# Output of a DFT surrogate for real and hypothetical materials

At the ML-r2SCAN level, Mg8P3Se4 (P-6m2) shows a reflectance (650 nm) of 17.4 %.

At the ML-r2SCAN level, IrMn6Ru (P4/mmm) shows a reflectance (450 nm) of 57.5 %.

According to ML-r2SCAN, AlRu2 (C2/m) has an interband ε2 (1.5 eV) of 37.0.

At the ML-r²SCAN+rVV10 level, AlCrGd3S7 (P1) (at 300 kelvin) shows a lattice thermal conductivity of 1.15 W/(m K).

At the ML-r2SCAN level, Ca2Pt3InGe4 (P-4m2) shows an elastic constant (C66) of 24.2 GPa.

According to ML-r2SCAN, AuNi2Pd3 (P4/mmm) has a width of hyperbolic range of 0.000 eV.

At the ML-r2SCAN level, Ag5CrCu2GeS7 (Imma) shows a magnetisation of 0.010 T.

According to ML-r²SCAN+rVV10, Au(111) on TiO2-terminated cubic perovskite-type BaTiO3(001) (remark: this method failed a lab check) has a work of adhesion (at most twice the metal's surface energy) of 0.86 J/m².

According to ML-r²SCAN shifted to the HSE06 gap, Rb3NaSrAg3F15 (P21) has an onset of direct absorption at 1 per μm of 3.13 eV.

According to ML-r2SCAN, HfO6Sn2 (C2/c) has a longitudinal sound speed of 5.75 km/s.

At the ML-r2SCAN level, Mo3TmB4 (Pmm2) shows an elastic constant (C12) of 145 GPa.

According to ML-r²SCAN+rVV10, BeCl4KTl (P21/m) has a highest phonon frequency of 604 cm-1.

According to ML-r2SCAN, Ba5Sb7 (P-62m) has a reflectance (633 nm) of 39.7 %.

According to ML-r²SCAN+rVV10, ErKMgTe3 (Cmcm) has an elastic constant (C13) of 12 GPa.

According to ML-r2SCAN, CoFe5Zn6 (Cmmm) has a net moment of 1.240 μB/atom.

At the ML-r²SCAN shifted to the HSE06 gap level, Na12Al5Ga6Bi3O30 (C2) shows an onset of direct absorption at 1 per μm of 3.51 eV.

According to ML-r²SCAN+rVV10, C4H3KN2O4 (C2/c) has a minimum lattice thermal conductivity of 0.85 W/(m K).

According to ML-r²SCAN+U and HSE06, CaMnO4Sn (P4122) has a size of hydrostatic d of 0.09 pC/N.

At the ML-r2SCAN level, Ga2IrRhY (P4/nmm) shows a width of hyperbolic range of 0.000 eV.

At the ML-r2SCAN level, NiSiSr (P213) shows an elastic constant (C11) of 114 GPa.

According to ML-HSE06+D3, RaLi2Ge2Te4S (P4nc) has a volume of 29.3 Å³/atom.

At the ML-r²SCAN+U level, CrNiO4 (C2/m) (at 300 kelvin) shows a lattice thermal conductivity of 5.7 W/(m K).

At the ML-HSE06 level, O5Se2Tb2Ti2 (R3m) (remark: 4f moments left out) shows a net moment of 0.000 μB/atom.

At the ML-r2SCAN level, CNbPZr (P-6m2) shows a cohesive energy of 6.89 eV/atom.